Learned estimates of DFT results

an ML model of the study of adsorption in HSE06 (starting from r2SCAN's structures) run on CuAgSe(130) in #63 finished: adsorption energy of H by HSE06 = 1.0 eV
ML-r2SCAN+rVV10 and HSE06 run on C10H8MnPa6O4Si2 in P-1 finished: static dielectric constant = 18